Output of a DFT surrogate for known or invented materials.

Formula & Functional & Remark & Result \\
\hline
V(110)/AlF$_{3}$(11$\bar{2}$0) (rhombohedral trifluoride type) interface & ML-r2SCAN+rVV10 with HSE06 band edges & - & φ$_{Bn}$ 3.35 eV \\
amorphous Sn58La32Co10 oxide & ML-r2SCAN & a learned potential made the glass & static dielectric constant 17.3 \\